| crystal | space group | system | theory | remark | result |
|---|---|---|---|---|---|
| junction between In$_x$Ga$_{1-x}$P (x = 0.5) and GaAs$_{1-x}$P$_x$ (x = 0.1875), strained to GaAs (110) | - | - | ML-HSE06 + spin-orbit coupling | this method failed a lab check | electron barrier from In$_{0.5}$Ga$_{0.5}$P into GaAs$_{0.8125}$P$_{0.1875}$ -0.12 eV |
| a-Se$_{59}$Si$_{34}$Ge$_7$ | - | - | ML-r2SCAN+rVV10 | a learned potential made the glass | mass density (ρ) 3.42 g/cm^3 |
| junction between Si$_{1-x}$Ge$_x$ (x = 0.90625) and Si$_{1-x}$Ge$_x$ (x = 0.03125), strained to Si$_{0.5}$Ge$_{0.5}$ (001) | - | - | ML-HSE06 + spin-orbit coupling | this method failed a lab check | hole barrier from Si$_{0.09375}$Ge$_{0.90625}$ into Si$_{0.96875}$Ge$_{0.03125}$ 0.68 eV |
| CuCa$_2$F$_6$ | No. 139 | - | ML-r2SCAN | - | electron effective mass 3.7 m₀ |
| amorphous ZnO-doped Ga$_2$O$_3$ (21.4 mol% ZnO) | - | - | ML-r2SCAN+rVV10 | a learned potential made the glass | elastic modulus (E) 112 GPa |
| 1L-Bi$_2$Te$_3$ on a Pt$_3$Sn (111) electrode | - | - | ML-r2SCAN+rVV10 | - | work of separation without relaxation 1.13 J m-2 |
| HfRb$_2$Te$_3$ | No. 15 | neutral missing Rb atom, Rb-rich chemical potentials | ML-r2SCAN+rVV10 | - | E$_{form}$ 2.86 eV |
| perovskite RhLaO$_3$ | - | Cl atom occupying an O lattice site | ML-r2SCAN with HSE06 band edges | further charges may be stable | (+/0) charge transition level above the VBM 1.75 eV |
| RuIn on amorphous HfO2 | - | - | ML-r2SCAN | a learned potential made the glass; this method failed a lab check | metal gate effective work function 3.97 eV |
| CuCaSnF$_7$ | No. 14 | - | ML-r2SCAN | - | hole mass 19.7 m₀ |
| a-Si$_{0.8}$B$_{0.2}$O$_{0.91}$N$_{0.66}$ | - | - | ML-r2SCAN with HSE06's shift | a learned potential made the glass; this method failed a lab check | estimated optical gap E$_{opt}$ from Tauc extrapolation 5.21 eV |
| Rb2ZnSnCl6 | P1 | - | ML-HSE06 | - | estimated bandgap energy 4.13 eV |